Surrogate-model predictions

ML-r2SCAN+rVV10 predicts that Pm-3m CsBr(110)/Pm-3m Na3OCl(110) has an interfacial work of separation of 0.55 J m-2.
ML-r2SCAN+rVV10 gives Pm-3m LaB6(111)/P6_3/mmc Pt2B(0001) an interfacial work of separation of 2.91 J m-2.
ML-r2SCAN+rVV10 gives F-43m AlSb(110)/R-3m RbHoSe2(10-14) an interfacial work of separation of 0.47 J m-2.
ML-r2SCAN+rVV10 gives Pnma Ca2Ge(001) on P41212 TeO2(100) an interfacial work of separation of 2.62 J m-2.
ML-r2SCAN+rVV10 predicts that I4_1/amd Mo2N(001)/I-42m Cu2CdSnTe4(001) (remark: this method failed a lab check: work of separation) has an interfacial work of separation of 1.92 J m-2.
ML-r2SCAN+rVV10 predicts that Fm-3m NiSi2(111) on F-43m GaN(111)A (remark: this method failed a lab check: work of separation) has an interfacial work of separation of 2.76 J m-2.
ML-r2SCAN+rVV10 gives Pnma FeB(110)/I4_1/amd Mo2N(001) an interfacial work of separation of 3.49 J m-2.
ML-r2SCAN+rVV10 predicts that P4/mmm MnIr(110) on P63/mcm Ti5Si3(0001) has an interfacial work of separation of 4.31 J m-2.
ML-r2SCAN+rVV10 predicts that a film of Bi(0001) on Ti-ended Ti2AlC(0001) (remark: this method has passed no lab check, and failed one on pairs that react) has an interfacial work of separation of 2.24 J m-2.
ML-r2SCAN+rVV10 gives C2/m Sr2Ru3O10(10-1)/I4_1md TaAs(001) an interfacial work of separation of 5.46 J m-2.
ML-r2SCAN+rVV10 gives Fdd2 Y3Ge5(001) on R32 Ni3Se2(10-11) an interfacial work of separation of 1.62 J m-2.
ML-r2SCAN+rVV10 predicts that Al(001) on NiSi2(110) (fluorite structure) (remark: this method has passed no lab check, and failed one on pairs that react) has an interfacial work of separation of 2.09 J m-2.
ML-r2SCAN+rVV10 predicts that Im-3m Nb(110)/P6/mmm ZrB2(0001) has an interfacial work of separation of 5.92 J m-2.
ML-r2SCAN+rVV10 predicts that P4/nmm SrHBr(001) on Fm-3m ScN(100) has an interfacial work of separation of 0.29 J m-2.
ML-r2SCAN+rVV10 predicts that Pm-3n Nb3Au(100) on Fd-3m LaRh2(110) has an interfacial work of separation of 4 J m-2.
ML-r2SCAN+rVV10 gives P6/mmm LaGa2(0001) on P4/mmm NbIr(100) an interfacial work of separation of 3.77 J m-2.
ML-r2SCAN+rVV10 predicts that Fd-3m YIr2(111) on P63/mmc C(0001) has an interfacial work of separation of 1.24 J m-2.
ML-r2SCAN+rVV10 gives Fm-3m Au(110) on Ibam Ba2ZnSb2(110) (remark: this method failed a lab check: work of separation) an interfacial work of separation of 1.52 J m-2.
ML-r2SCAN+rVV10 gives Im-3m Li(110)/P6_3/mmc BaAgP(10-12) (remark: this method failed a lab check: work of separation) an interfacial work of separation of 1.12 J m-2.
ML-r2SCAN+rVV10 predicts that a film of CoAl(110) on YTaO4(−111) (remark: this method failed a lab check: a work of adhesion's change between two substrates) has an interfacial work of separation of 0.85 J m-2.
ML-r2SCAN+rVV10 gives Ag(111) on SrF2(110) (fluorite structure) (remark: this method failed a lab check: a work of adhesion's change between two substrates) an interfacial work of separation of 0.4 J m-2.
ML-r2SCAN+rVV10 gives P4_12_12 SiO2(101)/P-3m1 MgO2H2(0001) an interfacial work of separation of 0.77 J m-2.
ML-r2SCAN+rVV10 gives Fd-3m LuIr2(111)/P6_3/mmc Re(0001) an interfacial work of separation of 5.6 J m-2.
ML-r2SCAN+rVV10 gives Pm-3m TiIr3(100)/I4_1/amd YSi2(103) an interfacial work of separation of 5.58 J m-2.